Formula; Functional; Remark; Static dielectric constant
a-Ta0.85Lu0.08Si0.07O2.38; ML-r²SCAN; a learned potential made the glass; 17
a-Sn0.78Ga0.22O1.89; ML-r²SCAN; a learned potential made the glass; 14
a-Ba0.52Zr0.32Al0.16O1.4; ML-r²SCAN; a learned potential made the glass; 16
amorphous P31Ge16Sb11Te42; ML-r²SCAN; a learned potential made the glass; 31
amorphous lutetium lanthanum oxynitride (La/(Lu+La) = 0.46, N/(N+O) = 0.18); ML-r²SCAN; a learned potential made the glass; 21
a-Ta0.54Ca0.28Si0.18O1.99; ML-r²SCAN; a learned potential made the glass; 14
a-Zr0.62Ge0.21La0.17O1.915; ML-r²SCAN; a learned potential made the glass; 20
a-Ba0.72Zn0.28O; ML-r²SCAN; a learned potential made the glass; 17
amorphous As32W23S26Sn19; ML-r²SCAN; a learned potential made the glass; 22
a-B0.51P0.25Si0.24O1.87; ML-r²SCAN; a learned potential made the glass; 4.0
amorphous gallium aluminum oxynitride (Al/(Ga+Al) = 0.13, N/(N+O) = 0.76); ML-r²SCAN; a learned potential made the glass; 12
amorphous Ge39As24S37; ML-r²SCAN; a learned potential made the glass; 16
amorphous Hf50Al26Zr15La9 oxynitride with 12% N; ML-r²SCAN; a learned potential made the glass; 19
amorphous Si89C11 at 2.368 g/cm³; ML-r²SCAN; a learned potential made the glass; 18
a-Hf0.45Te0.18Se0.37; ML-r²SCAN; a learned potential made the glass; 19
amorphous Sb68Sn32 oxide; ML-r²SCAN; a learned potential made the glass; 15
amorphous silicon lanthanum oxynitride (La/(Si+La) = 0.19, N/(N+O) = 0.27); ML-r²SCAN; a learned potential made the glass; 9
a-Sn0.58In0.2Si0.13Zn0.09O1.81; ML-r²SCAN; a learned potential made the glass; 14
amorphous Se49Zr32Nb19 oxide; ML-r²SCAN; a learned potential made the glass; 14
amorphous Ti65Sr35 oxide; ML-r²SCAN; a learned potential made the glass; 20
amorphous P63Al21Ta8Ga8 oxide; ML-r²SCAN; a learned potential made the glass; 5.4
a-Al0.79Y0.12La0.09O1.5; ML-r²SCAN; a learned potential made the glass; 11
amorphous Ba34Hf31Ti21S14 oxide; ML-r²SCAN; a learned potential made the glass; 14
amorphous Hf86P14 oxide; ML-r²SCAN; a learned potential made the glass; 16